Surrogate-model predictions

ML-predicted r2SCAN predicts that interstitial Sb carrying total charge +3 in ZrO2 (tetragonal) has a migration barrier of 2.07 eV. ML-HSE06 predicts that Zr in interstitial configuration in charge state +2 in garnet Y3Al5O12 has a migration barrier of 1.34 eV. ML-predicted r2SCAN gives Te_int [+6] in MgO (rock-salt) an energy barrier for diffusion (excluding formation) of 4.38 eV. ML-r2SCAN predicts that Se_O bound to a nearest-neighbour O vacancy in the 0 charge state in GeO2 (rutile) has a hopping barrier for long-range diffusion of 3.82 eV.